Compound, Symmetry, Functional, Birefringence
BaSi6O8, P23, ML-DFT (r2SCAN), 0.001
OsCaRaO6, P312, "ML-r2SCANh, of the electrons alone, at long wavelengths", 0.037
S3H5N5O3Zn, Cc, ML-r2SCAN and r2SCAN+rVV10, 0.160
Pd3Zn3Pa6La6Li2O34, C2/c, ML-PBEsol+U, 0.083